The numbers that follow are not calculations or measurements: all are machine-learned estimates of what the specified method would give. Some random noise has been added.

System: a layer of In(101) on a substrate of Ta-ended TaB2(0001) (aluminium diboride structure) with a sheet density of 5.4e14 S atoms per cm² sandwiched between them (remark: this method has passed no lab check, and failed one on pairs that react); functional: ML-predicted r2SCAN+rVV10; relaxed work of separation: 1.12 J/m².
In ML-predicted r2SCAN+rVV10, the film-substrate work of separation (including relaxation, with the impurity remaining on the surface where it is more stable) associated with Ag(111) deposited over F impurities at 3.1e14 cm⁻² on RuO2(101) (rutile structure) (remark: this method has passed no lab check, and failed one on pairs that react) is about 1.6 J/m².
We consider Pt3Sn(111) bonded to AlF3(01-12) (rhombohedral trifluoride structure) with 2.1 atoms of C per square nanometre in between (remark: this method failed a lab check: a work of adhesion's change between two substrates), for which the ML-predicted r2SCAN+rVV10 interfacial work of separation (both surfaces relaxed, impurity retained by the one that binds it more strongly) is 0.4 J/m².
Turning to Ga(010)/ZrO2(110) (polar orthorhombic hafnia structure) with an amount of F equivalent to 1.08 ML between film and substrate (remark: this method failed a lab check: a work of adhesion's change between two substrates), the ML-predicted r2SCAN+rVV10 work of adhesion (energy per area to part the interface into relaxed surfaces, leaving the impurity where the energy is lower) amounts to 1.9 J/m².
If ML-predicted r2SCAN+rVV10 is used for the interface between CuZn(110) and MoB2(01-12) (rhombohedral MoB2 structure) containing B at 12.1 atoms per nm² (remark: this method has passed no lab check, and failed one on pairs that react), the resulting work of separation (relaxed, with the impurity staying on whichever surface gives the lower energy) is 2.96 J/m².
The ML-predicted r2SCAN work of separation for an interface holding 3.1 atoms of B per square nanometre between Pt(001) and rutile-type RuO2(110) (remark: not checked against measurements) is about 1.1 J/m2.
As for an interface holding 4.4 F atoms per square nanometre between TiN(001) and ZnTiO3(10-14) (ilmenite structure) (remark: not checked against measurements), the relaxed adhesion energy (work per area to split the interface, minimized over which surface keeps the impurity) with ML-predicted r2SCAN comes out at 0.7 J/m2.
In the case of Pt(111) in contact with rutile-type GeO2(110) across an interface containing F at an areal density of 4.2 nm^-2 (remark: not checked against measurements), the work of separation from ML-predicted r2SCAN is 0.8 J/m².
The impurity-modified work of separation that ML-predicted r2SCAN assigns to an overlayer of Ru(0001) on γ-LiAlO2-type LiAlO2(100) with B at a dose of 9.4e14 cm^-2 at the buried interface (remark: not checked against measurements) is 0.84 J/m².
We report the ML-predicted r2SCAN+rVV10 relaxed separation work (lower of the values for leaving the impurity on the film or on the substrate) for an overlayer of Ru(0001) on baddeleyite-type HfO2(001) with Cl at 6.3 atoms per nm² at the buried interface (remark: this method failed a lab check: a work of adhesion's change between two substrates) as about 0.6 J/m2.
The ML-predicted r2SCAN separation energy per unit area (after relaxation, impurity kept on the side that minimizes the energy) for In(101) on TaN-ended Ta2N(11-21) (ε-Fe2N structure) with B at a dose of 9.8e14 cm^-2 between them (remark: not checked against measurements) is 1.69 J/m².
For the separation energy per unit area (after relaxation, impurity kept on the side that minimizes the energy) for the Pt(111)/baddeleyite-type ZrO2(001) stack with H impurities at 6.5e14 cm⁻² between the layers (remark: this method failed a lab check: a work of adhesion's change between two substrates), the ML-predicted r2SCAN+rVV10 value is 1.0 J/m2.
Estimated relaxed adhesion energy (work per area to split the interface, minimized over which surface keeps the impurity) for Y(0001) bonded to YF3(010) (β-YF3 structure) with F at an areal density of 3.6 nm^-2 in between (remark: not checked against measurements) (ML-predicted r2SCAN): 0.7 J/m².
Density functional theory with ML-predicted r2SCAN puts the separation energy per unit area (after relaxation, impurity kept on the side that minimizes the energy) for Cu(001) bonded to ZrC(110) (rock salt structure) with 2/3 ML of B in between (remark: not checked against measurements) at 2.29 J/m2.
The ML-predicted r2SCAN+rVV10 number for the relaxed work of separation of the Pd(111)/ζ-Fe2N-type Mo2C(101) boundary decorated with O impurities at 3.5e14 cm⁻² (remark: this method has passed no lab check, and failed one on pairs that react) is 2.63 J/m².
The ML-predicted r2SCAN+rVV10 number for the relaxed work of separation of the In(101)/β-YF3-type YF3(010) interface with S at an areal density of 4.5 nm^-2 (remark: this method failed a lab check: a work of adhesion's change between two substrates) is 0.50 J/m².
For a layer of Pt(111) on a substrate of delafossite-type PdCoO2(01-12) with a sheet density of 6.8e14 S atoms per cm² sandwiched between them (remark: this method has passed no lab check, and failed one on pairs that react), the work of adhesion (energy per area to part the interface into relaxed surfaces, leaving the impurity where the energy is lower) expected from ML-predicted r2SCAN+rVV10 is 0.7 J/m2.
With ML-predicted r2SCAN+rVV10, the relaxed separation energy per unit area for the Ga(010)/TiSi(001) (FeB structure) interface with 6.8 atoms of Si per square nanometre (remark: this method has passed no lab check, and failed one on pairs that react) is about 1.6 J/m2.
